{"formula": "amorphous Si58Sc26Zn16 oxide", "xc": "ML-r2SCAN+rVV10", "remark": "a learned potential made the glass", "Young's modulus [GPa]": 80}
{"formula": "tetragonal Zr2O(211)", "sg": "P42/mnm, tetragonal", "xc": "ML-DFT (r2SCAN)", "work function [eV]": 3.36}
{"formula": "cubic BiPbSe", "sg": "P213, cubic", "xc": "ML-r2SCAN+rVV10", "estimated band gap [eV]": 0.00}
{"formula": "triclinic NaW2O4F5", "sg": "P1, triclinic", "xc": "ML-r2SCAN+rVV10", "hole mass [m_e]": 4.2}
{"formula": "crystalline Nb3Y electrode on a-ZrO2", "xc": "ML-DFT (r2SCAN)", "remark": "a learned potential made the glass", "unrelaxed work of separation [J/m²]": 3.97}
{"formula": "PbTe(100)/RbBr(100) heterostructure", "xc": "ML-r2SCAN+rVV10 with HSE06 band edges", "valence offset (film less substrate) [eV]": 2.49}
{"formula": "amorphous Hf36Co35Nb23Ge6 (at.%)", "xc": "ML-DFT (r2SCAN)", "remark": "a learned potential made the glass; the modulus is about 15% above a fully relaxed glass's", "Young's modulus [GPa]": 114}
{"formula": "PdS2(001) on a KZnF3(100) substrate", "xc": "ML-r2SCAN+rVV10", "remark": "this method failed a lab check", "work of separation [J/m²]": 0.50}
{"formula": "monoclinic NaMnPO4", "sg": "P21/c, monoclinic", "xc": "ML-r2SCAN+U", "mean electron mass [m_e]": 0.52}
{"formula": "Al2Co2Ni2Ru21C4", "sg": "C2/m", "xc": "ML-DFT (r2SCAN)", "shear modulus [GPa]": 152}
{"formula": "amorphous SiO2–Al2O3–ZnO (70 mol% SiO2, 25 mol% Al2O3, 5 mol% ZnO)", "xc": "ML-r2SCAN+rVV10", "remark": "a learned potential made the glass", "formation energy [eV/atom]": -2.99}
{"formula": "Si0.28125Ge0.71875/Si0.71875Ge0.15625Sn0.125 on Si(001)", "xc": "ML-HSE06 + spin-orbit coupling", "remark": "this method failed a lab check", "electron barrier from the first layer into the second [eV]": -0.24}